Estimated by a model fitted to DFT

{"compound": "rhombohedral BaTiF6(10-10) with a cubic spinel ZnAl2S4(100) overlayer", "method": "ML-r²SCAN+rVV10", "work of separation (WoS) [J m⁻²]": 0.6}
{"compound": "tetragonal CuInSe2(110) with a rhombohedral NaHoS2(10-14) overlayer", "method": "ML-r²SCAN+rVV10", "work of separation (WoS) [J m⁻²]": 0.56}
{"compound": "NaCl-type LiI(110) with a tetragonal SnF4(001) overlayer", "method": "ML-r²SCAN+rVV10", "work of separation (WoS) [J m⁻²]": 0.32}
{"compound": "orthorhombic Bi2GeO5(100) with a hexagonal Ti2InN(0001) overlayer", "method": "ML-r²SCAN+rVV10", "remark": "this method failed a lab check: work of separation", "work of separation (WoS) [J m⁻²]": 4.69}